Surrogate-model predictions for known or invented materials

At the ML-r2SCAN meta-GGA level, the (103) surface of FeGeOTe (P212121) (from the bulk band edges) shows an ionization potential of 4.7 eV. According to ML-r2SCAN meta-GGA, Li5Y6V4N15 (P2, no. 3) has an estimated band gap Eg of 1.0 eV. At the ML-r2SCAN meta-GGA level, Rh3W on amorphous ZrO2 (remark: a learned potential made the glass; this method failed a lab check) shows an effective gate work function φm,eff of 4.5 eV. At the ML-r2SCAN meta-GGA level, a (111)-oriented surface of AuAg4Sb (Cmmm, no. 65) shows a work function Φ of 4.4 eV. At the ML-HSE06 hybrid DFT level, interstitial H in Bi2AsS2 (C2/m) (remark: further charges may be stable) shows a (+/0) donor level above the valence band of 0.6 eV. According to ML-HSE06 hybrid DFT, LiMnSO3 (Imma, no. 74) has a high-frequency relative permittivity of 3.6. According to ML-HSE06 hybrid DFT, PbCo4S8 (Pbam) has an estimated band gap Eg of 0.5 eV. At the ML-r2SCAN meta-GGA level, the (101) surface of Pd2Ag3Al2 (Ibam) shows a surface energy σ of 1.2 J/m². At the ML-r2SCAN+rVV10 with HSE06 band edges level, SrCN2(01-12) (R-3m) on top of Na2O(110) (Fm-3m) shows a valence-band offset (film minus the substrate) of 0.2 eV. At the ML-r2SCAN+rVV10 level, glassy ITZO (Sn:In:Zn = 79:15:6) (remark: a learned potential made the glass) shows a Young's modulus of elasticity of 125 GPa. At the ML-r2SCAN+rVV10 level, TaB2(0001) (P6/mmm) deposited on BaSnO3(100) (Pm-3m) (remark: this method failed a lab check) shows a work of separation of 3.3 J/m². At the ML-r2SCAN meta-GGA level, glassy SiC0.08N0.069 (mass density 2.344 g cm⁻³) (remark: a learned potential made the glass) shows a static k value of 17.